Machine-learning estimates, not calculations

[ML-predicted HSE06] 4H-SiC (space group P63mc), Sc atom occupying a Si site beside substitutional Ge on the C sublattice: binding energy (positive if they attract) (Ge_C(0) + Sc_Si(0) → Ge_C–Sc_Si(0)) = 0.53 eV